To the reader: each result here is what a machine-learned model estimates the named functional would give, not a calculation or measurement. Some random noise has been added.

Question: For a vacancy of Zn next to interstitial Ag in zinc-blende ZnSe (F-43m), what is the binding energy (positive if they attract) (between neutral defects) in estimated hybrid DFT (HSE06)? Answer: 4.2 eV.
Turning to an oxygen vacancy paired with niobium in an interstitial position in α-tin(II) oxide (P4/nmm), the estimated hybrid DFT (HSE06) binding energy (positive if they attract) (between neutral defects) amounts to 0.53 eV.
Here the pairing energy (positive means attraction) for neutral pair from neutral constituents for the $\mathrm{Be_{Al}}$–$\mathrm{Pt_{Al}}$ center in alpha-alumina (#167) is given by estimated hybrid DFT (HSE06) as 1.47 eV.
At the estimated hybrid DFT (HSE06) level, the binding energy (positive if they attract) (between neutral defects) for a defect pair of a Be substitutional on Zn and a Zn-site vacancy (BeZn–VZn) in IGZO (P2/m, no. 10, chemically ordered alloy) is 0.2 eV.
Based on estimated hybrid DFT (HSE06), the binding energy (positive if they attract) (between neutral defects) for Pt_i-W_i in GaN is estimated at 2.86 eV.
Turning to interstitial H next to interstitial Sc in ZrSiO4 (I41/amd), the estimated hybrid DFT (HSE06) E_bind for neutral pair from neutral constituents (energy cost of separating the pair) amounts to about 0.49 eV.
